- Ir(001) in contact with Si-terminated La2SiO5(010): ML-r2SCAN+rVV10 (remark: this method failed a lab check) W_sep 1.26 J m⁻²
- Fe(110) in contact with W5Si3(101): ML-r2SCAN+rVV10 (remark: this method failed a lab check) W_sep 4.52 J m⁻²
- Pt(001) in contact with BeO(10−10): ML-r2SCAN+rVV10 (remark: this method failed a lab check) W_sep 0.89 J m⁻²
- Ni(001) in contact with NbC(001): ML-r2SCAN+rVV10 (remark: this method failed a lab check) W_sep 3.45 J m⁻²
- Pd(001) on MoSi2(001) (molybdenum disilicide structure): ML-r2SCAN+rVV10 (remark: this method failed a lab check) W_sep 4.74 J m⁻²
- Cu(111) in contact with NbSi2(11−21): ML-r2SCAN+rVV10 (remark: this method failed a lab check) W_sep 3.20 J m⁻²
- TiN(001) on PbO(001) (litharge structure): ML-r2SCAN+rVV10 (remark: this method failed a lab check) W_sep 0.41 J m⁻²
- Co(0001) in contact with WC-terminated W2C(110): ML-r2SCAN+rVV10 (remark: this method failed a lab check) W_sep 4.29 J m⁻²
- Sb(0001) in contact with KBr(001): ML-r2SCAN+rVV10 (remark: this method failed a lab check) W_sep 0.20 J m⁻²
- Tl(0001) in contact with MgTiO3(0001): ML-r2SCAN+rVV10 (remark: this method failed a lab check) W_sep 0.59 J m⁻²
- Fe(110) in contact with NbB(010): ML-r2SCAN+rVV10 (remark: this method failed a lab check) W_sep 4.49 J m⁻²
- Ru(0001) on TaN-ended Ta2N(10−11) (ε-Fe2N structure): ML-r2SCAN+rVV10 (remark: this method failed a lab check) W_sep 3.71 J m⁻²
- Ir(111) in contact with IrSi(011): ML-r2SCAN+rVV10 (remark: this method failed a lab check) W_sep 3.93 J m⁻²
- La(001) on ZrSiO4(100) (zircon structure): ML-r2SCAN+rVV10 (remark: this method failed a lab check) W_sep 1.36 J m⁻²
- CuZn(110) in contact with polar orthorhombic hafnia-structured ZrO2(110): ML-r2SCAN+rVV10 (remark: this method failed a lab check) W_sep 1.26 J m⁻²
- W(110) in contact with ZnAl2O4(001): ML-r2SCAN+rVV10 (remark: this method failed a lab check) W_sep 1.24 J m⁻²
- Zn(0001) in contact with Nb2C(01−12): ML-r2SCAN+rVV10 (remark: this method failed a lab check) W_sep 2.95 J m⁻²
- Mo(110) on MoO2(−101) (tugarinovite structure): ML-r2SCAN+rVV10 (remark: this method failed a lab check) W_sep 3.09 J m⁻²
- CuZn(110) in contact with Pt2Si(101): ML-r2SCAN+rVV10 (remark: this method failed a lab check) W_sep 2.73 J m⁻²
- Ir(001) on CoSi2(110) (fluorite structure): ML-r2SCAN+rVV10 (remark: this method failed a lab check) W_sep 5.26 J m⁻²
- Rh(001) in contact with SrSnO3(001): ML-r2SCAN+rVV10 (remark: this method failed a lab check) W_sep 2.15 J m⁻²
- W(110) in contact with CaSnO3(001): ML-r2SCAN+rVV10 (remark: this method failed a lab check) W_sep 3.27 J m⁻²
- Bi(0001) in contact with Li3PO4(110): ML-r2SCAN+rVV10 (remark: this method failed a lab check) W_sep 0.21 J m⁻²
- AgMg(110) on Ti-ended TiB2(0001) (aluminium diboride structure): ML-r2SCAN+rVV10 (remark: this method failed a lab check) W_sep 3.14 J m⁻²
- Ir(001) in contact with Hf-terminated SrHfO3(010): ML-r2SCAN+rVV10 (remark: this method failed a lab check) W_sep 1.87 J m⁻²
- RuAl(110) in contact with MoO2(100): ML-r2SCAN+rVV10 (remark: this method failed a lab check) W_sep 2.05 J m⁻²
- Sn(100) in contact with MgO(110): ML-r2SCAN+rVV10 (remark: this method failed a lab check) W_sep 1.03 J m⁻²
- RuAl(110) on Si2N2O(110) (sinoite structure): ML-r2SCAN+rVV10 (remark: this method failed a lab check) W_sep 2.11 J m⁻²
- Cd(0001) in contact with PdCoO2(01−11): ML-r2SCAN+rVV10 (remark: this method failed a lab check) W_sep 1.65 J m⁻²
- Cu3Au(111) in contact with Sr-terminated SrHfO3(101): ML-r2SCAN+rVV10 (remark: this method failed a lab check) W_sep 1.02 J m⁻²
- Bi(0001) on S-ended Ti2SC(0001) (211 MAX structure): ML-r2SCAN+rVV10 (remark: this method failed a lab check) W_sep 0.66 J m⁻²
- Ag(111) in contact with YSi(111): ML-r2SCAN+rVV10 (remark: this method failed a lab check) W_sep 1.87 J m⁻²